Surrogate-model predictions

zircon-type ZrSiO4, migration of the As_O–V_O pair, charge state -1
functional: surrogate r²SCAN
migration barrier: 3.94 eV

zinc-blende ZnSe, diffusion of interstitial germanium, charge state +2
functional: ML-r²SCAN
migration barrier: 0.75 eV

MgO (Fm-3m), Pt migration by the interstitial mechanism, rock-salt, charge +2
functional: ML-HSE
migration barrier: 1.24 eV

CaF2 (Fm-3m), S migration by the vacancy mechanism, fluorite-type, on F's site, paired with a vacancy of F, charge +2
functional: ML-estimated r²SCAN
migration barrier: 1.56 eV

fluorite-type CoSi2, migration of the Mn_Si–V_Si pair
functional: surrogate r²SCAN
migration barrier: 1.86 eV

rhombohedral LiTaO3, migration of the N_O–V_O pair, charge state -1
functional: ML-estimated r²SCAN
migration barrier: 3.32 eV

tetragonal SnO, diffusion of interstitial vanadium, charge state +5
functional: surrogate r²SCAN
migration barrier: 1.19 eV

GaN (P63mc), Zr migration by the interstitial mechanism, wurtzite, charge +4
functional: estimated r²SCAN
migration barrier: 1.71 eV

α-quartz SiO2, migration of the P_O–V_O pair, charge state -1
functional: ML-estimated r²SCAN
migration barrier: 4.73 eV

BAs (F-43m), Y migration by the interstitial mechanism, zinc-blende, charge +1
functional: ML-r²SCAN
migration barrier: 2.49 eV

zinc-blende CdTe, diffusion of interstitial antimony, charge state +1
functional: ML-estimated r²SCAN
migration barrier: 0.62 eV

tetragonal ZrO2, diffusion of interstitial cobalt, charge state +2
functional: surrogate HSE
migration barrier: 2.37 eV

rutile GeO2, diffusion of interstitial palladium, charge state +2
functional: ML-HSE
migration barrier: 1.05 eV

Cu2O (Pn-3m), In migration by the interstitial mechanism, cuprite, charge +1
functional: ML-estimated HSE
migration barrier: 0.47 eV

SiC (P63mc), Co migration by the vacancy mechanism, 4H, on C's site, paired with a vacancy of C, charge +1
functional: ML-estimated r²SCAN
migration barrier: 4.93 eV

zinc-blende InP, diffusion of interstitial titanium, charge state 0
functional: estimated HSE
migration barrier: 1.18 eV